Q: What does ML-r²SCAN give for Th2N2Te (P21)?
A: The estimated band-gap energy is 2.14 eV.

Task: estimate the ML-r²SCAN+U+rVV10 result for Cl6Fr2Mn (Fm-3m).
Answer: conduction-band effective mass 2.43 m0

Task: estimate the ML-r²SCAN result for Ag7Se6Ta (P213).
Answer: hole mass 2.38 m0

Q: What does ML-r²SCAN give for FGaO4Ru (P-3m1)?
A: The incompressibility is 53 GPa.

Task: estimate the ML-r²SCAN result for Ag6SrZn2 (P6/mmm).
Answer: ħω_p 6.33 eV

Q: What does ML-r²SCAN with HSE06 band edges give for Zr on Y's site in YF2 (Pnma) (in the growth that favours it most) (remark: further charges may be stable)?
A: The formation energy ΔE_f with the Fermi level at the center of the bandgap is 0.82 eV.

Q: What does ML-r²SCAN+rVV10 with HSE06 band edges give for a Ca2N contact to monolayer Sb2Te3 (remark: this method failed a lab check)?
A: The n-type Schottky barrier is -0.28 eV.

Task: estimate the ML-r²SCAN result for Ca122 (I4/mmm).
Answer: electrical resistivity at 300 K 73 μΩ-cm

Task: estimate the ML-HSE06, on the structure from r²SCAN+U result for Mo2O11ReZn3 (C2/m).
Answer: clamped-ion dielectric permittivity ε(∞) 4.47

Task: estimate the ML-HSE06 result for the Al2Se7Si2(10-1) surface (C2) (from the bulk band edges).
Answer: ionization energy 6.78 eV

Q: What does ML-r²SCAN give for Au6CoMn (C2/m)?
A: The estimated band-gap energy is 0.00 eV.

Task: estimate the ML-r²SCAN+rVV10 with HSE06 band edges result for a film of MgF2(110) on Gd2O3(110) (remark: 4f levels left out).
Answer: valence band offset (MgF2 relative to Gd2O3) -3.59 eV